All values below are estimates from a machine-learned model of what the named method would give, not calculations or measurements. Some random noise has been added.

[estimated r2SCAN+rVV10] The interfacial work of separation for the Ga (010)-on-TaB (111) interface carrying 2/3 ML of Al (remark: this method has passed no lab check, and failed one on pairs that react) is 2.3 J m-2.
The estimated r2SCAN+rVV10 prediction for the impurity-modified work of separation of the Al3Sc (111)-on-C49-type TiSi2 (001) interface carrying S at 4.2 atoms per nm² (remark: this method has passed no lab check, and failed one on pairs that react) is 0.9 J m-2.
Based on estimated r²SCAN, the work of separation (relaxed separated slabs minus the joined interface, per unit area, with the impurity on its preferred side) for Ba (110) on TaN-terminated Ta2N (10-11) with 2.8 atoms/nm² of O where the two meet (remark: not checked against measurements) is estimated at about 1.5 J m-2.
The entry for Pb (111) on NbB (010) with S impurities at 8.8e14 cm⁻² between them (remark: not checked against measurements) records the estimated r²SCAN work of adhesion (energy per area to part the interface into relaxed surfaces, leaving the impurity where the energy is lower) as about 0.4 J m-2.
The estimated r2SCAN+rVV10 data give the relaxed work of separation (impurity left on the energetically preferred surface) for the Zn (0001)/AlF3 (01-12) boundary decorated with O impurities at 8.3e14 cm⁻² (remark: this method failed a lab check: a work of adhesion's change between two substrates) as about 0.4 J m-2.
Turning to the Pt (111)/TiSi-terminated Ti5Si3 (0001) stack with B at 1/4 monolayer coverage between the layers (remark: not checked against measurements), the estimated r²SCAN impurity-modified work of separation amounts to 3.8 J m-2.
Using estimated r2SCAN+rVV10, we find that the relaxed work of separation (impurity left on the energetically preferred surface) for the TiAl (101)/Al-terminated V2AlC (0001) stack with 9.9e14 atoms/cm² of O between the layers (remark: this method has passed no lab check, and failed one on pairs that react) is 1.5 J m-2.
